## NiCo2Si (F-43m)
ML-DFT (PBEsol) results
modulus of rigidity: 77 GPa

## AgAl3As2S2 (P-4m2), As on S's site, in the growth that favours it most
ML-r2SCAN+rVV10 with HSE06 band edges results
remark: further charges may be stable
defect formation energy E^f for a mid-gap Fermi level: 0.72 eV

## bcc Nb(100) with a tetragonal BaTe3(001) overlayer
ML-r2SCAN+rVV10 results
remark: this method failed a lab check
work of separation W_sep: 2.98 J m⁻²

## Sr2BiCsO6 (P21/c)
ML-r2SCAN meta-GGA results
remark: without LO-TO splitting
ω_max(Γ): 673 cm⁻¹

## Tl3AgBa (I4mm)
ML-r2SCAN meta-GGA results
ΔE_f: -0.31 eV per atom

## VW3Mo2 (Imma), (011) surface
ML-r2SCAN meta-GGA results
surface energy: 3.60 J m⁻²

## SnZrSe3S (P1)
ML-r2SCAN+rVV10 results
remark: without LO-TO splitting
ω_max(Γ): 330 cm⁻¹

## Cu8Co2GaZnBe2Mn2 (C2/m)
ML-r2SCAN meta-GGA results
predicted electronic band gap: 0.00 eV